Properties predicted by machine learning for known or invented materials (not calculations).

Task: estimate the ML-DFT-r2SCAN result for a (103)-oriented Mg4CdS5 surface [I-4, No. 82].
Answer: ionization energy 6.51 eV

Task: estimate the ML-DFT-r2SCAN result for YbAs2 [R-3m, No. 166].
Answer: bulk modulus 59 GPa

Task: estimate the ML-r2SCAN+rVV10 with HSE06 band edges result for the orthorhombic CsS(101)/orthorhombic BaI2(101) heterojunction.
Answer: valence offset (film less substrate) 1.26 eV

Q: What does ML-DFT-r2SCAN give for an isolated Ho impurity in aluminum [Fm-3m, No. 225]?
A: The heat of solution from its element is -0.76 eV.

Task: estimate the ML-DFT-r2SCAN result for Zn3Hf [R-3m, No. 166].
Answer: plasma frequency 4.03 eV

Task: estimate the ML-DFT-r2SCAN result for a (331)-oriented IrMgTe surface [F-43m, No. 216].
Answer: surface energy 0.78 J/m²

Task: estimate the ML-DFT-HSE06 result for MnCuAgF6 [P42nm, No. 102].
Answer: estimated band gap 1.00 eV

Q: What does ML-PBE0 give for BiLiO2 [P21/c, No. 14] (remark: without LO-TO splitting)?
A: The highest zone-center phonon is 633 cm⁻¹.

Q: What does ML-DFT-r2SCAN give for a (011)-oriented W5VTa6 surface [Immm, No. 71]?
A: The work function is 3.96 eV.

Q: What does ML-r2SCAN+rVV10 with HSE06 band edges give for Au(111) on TeO2(101) (paratellurite structure)?
A: The electron barrier is 1.88 eV.

Q: What does ML-HSE06 + SOC give for the junction between Ga0.0625Al0.9375As and Al0.875In0.125As, coherently strained to (001)-oriented Al0.1875Ga0.8125As (remark: this method failed a lab check)?
A: The hole barrier from the first layer into the second is -0.10 eV.

Task: estimate the ML-DFT-r2SCAN result for the neutral Te vacancy in AlNa3Te3 [P21/c, No. 14] (Te-rich).
Answer: formation energy 2.73 eV